Values estimated by a neural network (not calculations):

## CdAgSeF (P4/nmm, no. 129)
ML-DFT-r2SCAN results
hole Fröhlich coupling constant: 2.73

## BeAl$_2$Ga$_2$S$_7$ (R32, no. 155)
ML-r²SCAN+rVV10 and r²SCAN results
hole Fröhlich coupling constant: 2.02